Estimates for ideal, clean interfaces

[ML-predicted r2SCAN+rVV10] R32 Ni3S2(01-12) on I-42d ZnCN2(110) (remark: this method failed a lab check: work of separation): ideal work of separation (W_sep) = 1.2 J/m^2
[ML-predicted r2SCAN+rVV10] tetragonal GeO₂(100) grown on Ag₂SiO₃(001): ideal work of separation (W_sep) = 0.5 J/m^2
[ML-predicted r2SCAN+rVV10] Zr₃Te(110) grown on Ni(100): ideal work of separation (W_sep) = 4.4 J/m^2
[ML-predicted r2SCAN+rVV10] Ni₂Si(100) grown on Ni₂B(211): ideal work of separation (W_sep) = 4.6 J/m^2
[ML-predicted r2SCAN+rVV10] P63/mmc Tc(10-10) on P4/nmm NdOCl(001) (remark: this method failed a lab check: work of separation): ideal work of separation (W_sep) = 0.7 J/m^2
[ML-predicted r2SCAN+rVV10] Nb₃B₄(001) grown on BaMg₂As₂(0001) (remark: this method failed a lab check: work of separation): ideal work of separation (W_sep) = 1.9 J/m^2
[ML-predicted r2SCAN+rVV10] Ag₂MoO₄(110) grown on hexagonal BN(0001): ideal work of separation (W_sep) = 0.4 J/m^2
[ML-predicted r2SCAN+rVV10] Hf(0001)/ScPO₄(100) (zircon structure) interface (remark: this method failed a lab check: a work of adhesion's change between two substrates): separation work = 1.3 J/m^2
[ML-predicted r2SCAN+rVV10] Al₃Sc(111)/InTaO₄(010) (wolframite structure) interface (remark: this method failed a lab check: a work of adhesion's change between two substrates): separation work = 2 J/m^2
[ML-predicted r2SCAN+rVV10] ScNi₂(100) grown on CsF(100) (remark: this method failed a lab check: work of separation): ideal work of separation (W_sep) = 1 J/m^2
[ML-predicted r2SCAN+rVV10] Pnnm PtGe2(110) on Fd-3m MgAl2O4(110) (remark: this method failed a lab check: work of separation): ideal work of separation (W_sep) = 1 J/m^2
[ML-predicted r2SCAN+rVV10] R-3m B(01-12) on Fm-3m KI(100): ideal work of separation (W_sep) = 0.5 J/m^2
[ML-predicted r2SCAN+rVV10] Re(101̄1) grown on HfB₁₂(100): ideal work of separation (W_sep) = 5.4 J/m^2
[ML-predicted r2SCAN+rVV10] NbGe₂(0001) grown on NaBr(100) (remark: this method failed a lab check: work of separation): ideal work of separation (W_sep) = 0.7 J/m^2
[ML-predicted r2SCAN+rVV10] PbS(100) grown on BiInO₃(110): ideal work of separation (W_sep) = 0.6 J/m^2
[ML-predicted r2SCAN+rVV10] Cr₂AlC(0001) grown on Nb₃Ge(100): ideal work of separation (W_sep) = 4.5 J/m^2